Machine-learning estimates, not calculations

Within estimated r2SCAN+rVV10, a hexagonal Pt2B(0001)/delafossite PtCoO2(0001) junction is found to have a separation work of 4.8 J/m².

P63/mmc Ru(0001) on Cmc21 Gd3GaO6(110) was studied in estimated r2SCAN+rVV10 (remark: this method failed a lab check: work of separation), where its separation work equals 1.44 J/m².

Within estimated r2SCAN+rVV10, a hexagonal Tm(10-11)/hexagonal SrPd5(10-10) junction is found to have a separation work of 4.39 J/m².

an orthorhombic V3B4(001)/tetragonal Ta2Si(101) junction was studied in estimated r2SCAN+rVV10, where its separation work equals 5.18 J/m².

Within estimated r2SCAN+rVV10, a tetragonal TiAlN2(001) [rock salt (100)]/CsCl-type HoMg(100) junction is found to have a separation work of 2.22 J/m².

the BN(110) (zinc blende type)/Ag(111) interface was studied in estimated r2SCAN+rVV10 (remark: this method failed its lab check), where its ideal work of separation (W_sep) equals 0.94 J/m².

Within estimated r2SCAN+rVV10, a TaN(10-10) (P-6m2)/cubic V3Sb(110) junction is found to have a separation work of 3.89 J/m².

an α-Tl(0001)/orthorhombic Ta5B6(111) junction was studied in estimated r2SCAN+rVV10, where its separation work equals 1.91 J/m².